All results below come from a machine-learned surrogate that estimates what the named method would give; none is a calculation or measurement. Some random noise has been added.

Here the neutral binding energy (referenced to the two isolated neutral defects, positive if pairing is favoured) for substitutional Sc on the Ge site as a nearest neighbour of Au on the Ge sublattice in GeO2 (P3121) is given by ML-estimated HSE06 as 0.75 eV.
Based on ML-estimated r2SCAN, the impurity-modified work of separation for TiAl(101) on baddeleyite-type HfO2(-111) with N impurities at 7.6e14 cm⁻² between them (remark: not checked against measurements) is estimated at 1.10 J/m².
At the ML-estimated r2SCAN level, the segregation energy (energy change on moving the dopant from inside the semiconductor to its most stable interface site) for C at a site normally held by Si at the interface between TaNi2Ga and Si(110) (remark: an idealized interface) is -0.7 eV.
Based on ML-estimated r2SCAN, the relaxed separation work for the Tl(0001)/TaN-ended ε-Fe2N-type Ta2N(11-21) junction incorporating 8.8 Cl atoms per square nanometre (remark: not checked against measurements) is estimated at 0.2 J/m².
Based on ML-estimated HSE06, the binding energy (cost of moving the two defects far apart, all species neutral) for O at an interstitial site immediately neighbouring Ta on a host lattice site in germanium is estimated at 2.22 eV.
ML-estimated r2SCAN+rVV10 predicts the film-substrate work of separation (including relaxation, with the impurity remaining on the surface where it is more stable) for Pt3Sn(111) deposited over an amount of Si equivalent to 0.75 ML on InTaO4(010) (wolframite structure) (remark: this method failed a lab check: a work of adhesion's change between two substrates) to be 1.4 J/m².
In the ML-estimated HSE06 description of SiGe (F-43m) with B on the Si sublattice sitting right next to Nb on the Si sublattice, the neutral-pair binding energy (positive when the pair is more stable than its separate neutral parts) is 1.4 eV.
The table lists the ML-estimated r2SCAN+rVV10 interfacial work of separation (both surfaces relaxed, impurity retained by the one that binds it more strongly) for the Au(111)/TaSi2(11-21) (C40 structure) interface with C at 0.44 monolayer coverage (remark: this method has passed no lab check, and failed one on pairs that react) as about 2.03 J/m².
